formula & space group & system & functional & remark & result \\
\hline
orthorhombic Be5Sb2Te4 & Pnma & chlorine-for-tellurium substitution, Δμ at the growth limit of lowest defect ΔHf & ML-r²SCAN with HSE06 band edges & further charges may be stable & formation energy with Fermi level in mid gap 1.61 eV \\
monoclinic MgHg2Te3 & Cc & hydrogen interstitial & an ML model of the study of a defect (r²SCAN+rVV10, against HSE06's band edges) & further charges may be stable & defect's formation energy in mid-gap, under the growth that favours it 1.47 eV \\
tetragonal MgSnSb2 & I-42d & aluminum-for-tin substitution & an ML model of the study of a defect (r²SCAN+rVV10, against HSE06's band edges) & further charges may be stable & defect's formation energy in mid-gap, under the growth that favours it 0.17 eV \\
ZnTe & P63mc & N on Te's site, in the growth that favours it most & ML-r²SCAN with HSE06 band edges & further charges may be stable & formation energy with Fermi level in mid gap 1.56 eV \\
cubic zinc monosulfide & F-43m & nitrogen-for-sulfur substitution, Δμ at the growth limit of lowest defect ΔHf & ML-r²SCAN with HSE06 band edges & further charges may be stable & formation energy with Fermi level in mid gap 1.51 eV \\
triclinic C8H24La2O20P4 & P-1 & lanthanum antisite on the carbon site, Δμ at the growth limit of lowest defect ΔHf & ML-r²SCAN+rVV10 with HSE06 band edges & further charges may be stable & formation energy with Fermi level in mid gap 4.55 eV \\
tetragonal diindium trisulfide & I41/amd & oxygen-for-sulfur substitution, Δμ at the growth limit of lowest defect ΔHf & ML-r²SCAN with HSE06 band edges & further charges may be stable & formation energy with Fermi level in mid gap 0.54 eV \\
orthorhombic La2GdSbO7 & Imma & missing gadolinium atom, Δμ at the growth limit of lowest defect ΔHf & ML-r²SCAN with HSE06 band edges & further charges may be stable & formation energy with Fermi level in mid gap 2.01 eV \\